Estimated by a model fitted to DFT

Calculations on a complex of carbon in place of one hafnium atom and an In_Hf substitution in HfO2 in Pca21 with ML-HSE06 (remark: shallow levels aren't counted) yield a +2/+1 ionization level above the VBM of 0.67 eV.